Output of a DFT surrogate for known or invented materials (not simulated directly)

When the (101) surface plane of SrPtSn2Ge in I4mm is calculated with ML-r²SCAN, the work function is 3.13 eV.

When the (113) surface of Ti6FeIn2 in Amm2 is calculated with ML-r²SCAN, the work function is 4.13 eV.